Task: estimate the ML-r2SCAN result for TaB2 [P6/mmm].
Answer: density 12 g/cm³